Formula & Theory & Interface energy [J/m²] \\
\hline
Si(110)/WN interface & ML-DFT-r2SCAN & -1.7 \\
AlN(0001)/Cr interface & ML-DFT-r2SCAN & 3.2 \\
CoSn2 on AlGaAs2(001) & ML-DFT-r2SCAN & 0.7 \\
InAs(100)/TiOs interface & ML-DFT-r2SCAN & 1.0 \\
In2AsP(001)/HfRh interface & ML-DFT-r2SCAN & 0.2 \\
Si(111)/TaNi2 interface & ML-DFT-r2SCAN & -0.1 \\
AlSb(110)/Ta3Sn interface & ML-DFT-r2SCAN & 1.0 \\
YGa2 on InGaAs2(110) & ML-DFT-r2SCAN & 0.3 \\